Estimates, from a fitted model

# ML-estimated thermal expansion coefficient [10⁻⁶ K⁻¹]; ML-estimated bulk modulus B [GPa]
dinickel germanide: 14.7 180
SrNa<sub>0.85</sub>Li<sub>0.15</sub>F<sub>2.8</sub>O<sub>0.1</sub>: 24.8 57
V<sub>0.06</sub>Mo<sub>0.94</sub>Se<sub>2</sub> (P6<sub>3</sub>/mmc): 9.0 46
double perovskite Ba<sub>2</sub>DyTaO<sub>6</sub> (Fm-3m): 7.0 150
NaYSe<sub>2</sub>: 17.5 41
Ag<sub>2</sub>InMnSb<sub>4</sub>: 12.6 48
TiCo<sub>2</sub>Cu: 11.8 180
Pb<sub>0.8</sub>Cd<sub>0.2</sub>Te: 20.7 41
ErAl<sub>4</sub>Cd<sub>4</sub>SbO<sub>14</sub>: 6.6 160
MgHf: 12.8 66
Sr<sub>4</sub>Ni<sub>3</sub>F<sub>14</sub>: 16.8 77
Sn<sub>0.78</sub>Mg<sub>0.22</sub>: 20.8 44
Cu<sub>6</sub>Si<sub>2</sub>B (P-62m): 14.9 140
Fe2.51Ge0.49O4: 9.4 180
FeHgO<sub>4</sub>Sm: 8.8 140
Al<sub>0.3</sub>Ga<sub>0.7</sub>: 19.3 65
KCe<sub>6</sub>YW<sub>2</sub>O<sub>17</sub>: 10.5 120
Ga<sub>2</sub>Si<sub>3</sub>Fe<sub>3</sub>O<sub>12</sub>: 5.7 170
Mg<sub>3</sub>Mn<sub>2</sub>Ge<sub>3</sub>Pt: 16.5 80
Mn<sub>2</sub>SeO<sub>4</sub>: 13.0 76
FeGeNiV: 14.2 180
Sr<sub>3</sub>MnNb<sub>2</sub>O<sub>9</sub>: 8.8 140
Cu2LiO4: 14.6 90
Tl<sub>4</sub>(NbS<sub>5</sub>)<sub>3</sub>: 21.0 24
lithium chlorate: 44.1 27
Al2CaO8Sn2: 5.8 110
Re<sub>0.61</sub>Fe<sub>0.39</sub>: 7.5 310
Cr<sub>1.04</sub>Ga<sub>0.96</sub>O<sub>3</sub>: 7.8 220
Hf<sub>0.0163</sub>Fe<sub>2</sub>C<sub>0.1877</sub>N<sub>0.636</sub>: 15.5 180
LaTe<sub>4</sub>Co<sub>3</sub>: 15.7 59
Mn(BiO<sub>2</sub>)<sub>2</sub>: 9.3 53